Q: What does ML-DFT (r2SCAN) give for cubic Ca3Ir4Ga4 (I-43m)?
A: The electrical resistivity at 300 K is 98 micro-ohm cm.

Task: estimate the ML-DFT (r2SCAN) result for Y3Al20Zn2Ir4 (P3m1).
Answer: electrical resistivity at 300 K 30.2 micro-ohm cm

Task: estimate the ML-DFT (r2SCAN) result for triclinic Be3Sn (P-1).
Answer: electrical resistivity at 300 K 13.5 micro-ohm cm

Task: estimate the ML-DFT (r2SCAN) result for orthorhombic Nb6Sn5 (Ibam).
Answer: electrical resistivity at 300 K 181 micro-ohm cm

Task: estimate the ML-DFT (PBEsol) result for Rb2NaCu8Ag16Te3 (R-3).
Answer: electrical resistivity at 300 K 19.0 micro-ohm cm

Task: estimate the ML-DFT (PBEsol) result for monoclinic CuNbTe2 (P21/m).
Answer: electrical resistivity at 300 K 101 micro-ohm cm

Q: What does ML-DFT (r2SCAN) give for AgAu4Zn8 (Pmm2)?
A: The electrical resistivity at 300 K is 12.9 micro-ohm cm.

Q: What does ML-DFT (r2SCAN) give for orthorhombic Y5Ge2As2 (Pbam)?
A: The electrical resistivity at 300 K is 132 micro-ohm cm.

Q: What does ML-DFT (r2SCAN) give for orthorhombic TmNi2BiIr2 (Pnma)?
A: The electrical resistivity at 300 K is 54 micro-ohm cm.

Task: estimate the ML-DFT (r2SCAN) result for cubic scandium monotelluride (Fm-3m).
Answer: electrical resistivity at 300 K 63 micro-ohm cm

Task: estimate the ML-DFT (r2SCAN) result for orthorhombic Hf2CuAu4 (Cmcm).
Answer: electrical resistivity at 300 K 33.7 micro-ohm cm

Task: estimate the ML-DFT (PBEsol) result for orthorhombic Sc2AgSn (Cmmm).
Answer: electrical resistivity at 300 K 38.0 micro-ohm cm

Q: What does ML-DFT (r2SCAN) give for tetragonal Nb7Co (I4/mmm)?
A: The electrical resistivity at 300 K is 24.9 micro-ohm cm.

Q: What does ML-DFT (r2SCAN) give for hexagonal Al2Ni4GeB5 (P63/mmc)?
A: The electrical resistivity at 300 K is 19.5 micro-ohm cm.

Q: What does ML-DFT (r2SCAN) give for monoclinic YEr2Zn2Ga3 (P21/m)?
A: The electrical resistivity at 300 K is 45.7 micro-ohm cm.

Task: estimate the ML-DFT (PBEsol) result for Zn2Ag2Ge (Fdd2).
Answer: electrical resistivity at 300 K 18.3 micro-ohm cm

Q: What does ML-DFT (r2SCAN) give for orthorhombic CrWN2 (Amm2)?
A: The electrical resistivity at 300 K is 37.1 micro-ohm cm.

Q: What does ML-DFT (r2SCAN) give for tetragonal Y5AlSi2 (I4/mcm)?
A: The electrical resistivity at 300 K is 126 micro-ohm cm.

Q: What does ML-DFT (r2SCAN) give for hexagonal BaZnGe (P63/mmc)?
A: The electrical resistivity at 300 K is 80 micro-ohm cm.

Task: estimate the ML-PBEsol + SOC result for Zr3Ru3C2Cl2 (Pm-3m).
Answer: electrical resistivity at 300 K 50 micro-ohm cm

Q: What does ML-PBEsol + SOC give for W2C (Pbcn)?
A: The electrical resistivity at 300 K is 36.8 micro-ohm cm.

Task: estimate the ML-DFT (r2SCAN) result for monoclinic Fe4NiGa (C2/m).
Answer: electrical resistivity at 300 K 10.9 micro-ohm cm

Q: What does ML-DFT (r2SCAN) give for monoclinic Ag3Au3Pd (Cm)?
A: The electrical resistivity at 300 K is 3.45 micro-ohm cm.

Q: What does ML-DFT (r2SCAN) give for tetragonal SbGeSi (I-4m2)?
A: The electrical resistivity at 300 K is 26.5 micro-ohm cm.

Q: What does ML-DFT (PBEsol) give for orthorhombic ScTi3N4 (Cmmm)?
A: The electrical resistivity at 300 K is 15.5 micro-ohm cm.

Q: What does ML-DFT (PBEsol) give for hexagonal YZnIn (P63/mmc)?
A: The electrical resistivity at 300 K is 25.5 micro-ohm cm.

Q: What does ML-DFT (r2SCAN) give for orthorhombic Y2Tl2Cr7GeRh6 (Cmcm)?
A: The electrical resistivity at 300 K is 101 micro-ohm cm.

Task: estimate the ML-DFT (r2SCAN) result for YAuTe2 (Amm2).
Answer: electrical resistivity at 300 K 37.7 micro-ohm cm

Q: What does ML-DFT (r2SCAN) give for orthorhombic Hf3NbAl8Mo6 (Fmmm)?
A: The electrical resistivity at 300 K is 60 micro-ohm cm.

Task: estimate the ML-DFT (r2SCAN) result for tetragonal MgScBe2 (P4/mmm).
Answer: electrical resistivity at 300 K 14.5 micro-ohm cm

Task: estimate the ML-DFT (r2SCAN) result for Y3SbSn (Cmcm).
Answer: electrical resistivity at 300 K 69 micro-ohm cm

Q: What does ML-DFT (r2SCAN) give for monoclinic Fe7Al (C2/m)?
A: The electrical resistivity at 300 K is 18.6 micro-ohm cm.